monoclinic Ba₆Ni₂RuO₁₂ (C2/m, monoclinic)
functional: ML-HSE06
estimated band gap: 0.90 eV

trigonal Li₆Nb₃Ru₂N₁₀ (P3̄m1, trigonal)
functional: ML-HSE06
estimated band gap: 0.00 eV

tetragonal AuP₃ (I4̄2m, tetragonal)
functional: ML-HSE06
estimated band gap: 0.28 eV

monoclinic Cs₂MoO₄ (C2/m, monoclinic)
functional: ML-HSE06
estimated band gap: 6.03 eV

rhombohedral SnYSeO (R3m, rhombohedral)
functional: ML-HSE06
estimated band gap: 0.00 eV

monoclinic C₂H₇B₇P₂ICl (P2₁/c, monoclinic)
functional: ML-HSE06
estimated band gap: 4.24 eV

tetragonal Cu₂BeGeS₄ (I4̄2m, tetragonal)
functional: ML-HSE06
estimated band gap: 1.51 eV

Sb4O4BrF3 (P-1)
functional: ML-HSE06
estimated band gap: 4.00 eV

BaOCl (P21/m)
functional: ML-HSE06
estimated band gap: 4.71 eV

hexagonal TeSeF₈ (P6₃/m, hexagonal)
functional: ML-HSE06
estimated band gap: 5.67 eV

KNa3Si4As4S8 (P1)
functional: ML-HSE06
estimated band gap: 2.56 eV

triclinic Ho₄(Te₄O₁₀)(WO₄)₄ (P1̄, triclinic)
functional: ML-HSE06
remark: 4f levels left out
estimated band gap: 4.55 eV